Compound  Method  Remark  Predicted Tauc gap [eV]
glassy Y$_2$O$_3$-doped TiO$_2$ (17.6 mol% Y$_2$O$_3$)  ML-r2SCAN with HSE06's shift  a learned potential made the glass; this method failed a lab check  4.21
glassy Si$_{0.41}$La$_{0.3}$Al$_{0.29}$O$_x$N$_y$ (N/(N+O) = 0.18)  ML-r2SCAN with HSE06's shift  a learned potential made the glass; this method failed a lab check  5.03
glassy Ge$_{37}$Se$_{31}$Te$_{32}$  ML-r2SCAN with HSE06's shift  a learned potential made the glass; this method failed a lab check  0.72
glassy Hf$_{0.36}$Ti$_{0.33}$Si$_{0.31}$O$_2$  ML-r2SCAN with HSE06's shift  a learned potential made the glass; this method failed a lab check  4.40